Al0.125Ga0.875As0.625Sb0.375/In0.4375Al0.5625As interface grown on GaAs(001) | ML-HSE06 with spin–orbit coupling (remark: this method failed a lab check) | hole barrier from the first layer into the second: 0.66 eV
Sr8P5F in I-4 | ML-r2SCAN+rVV10 | mean electron effective mass: 0.42 electron masses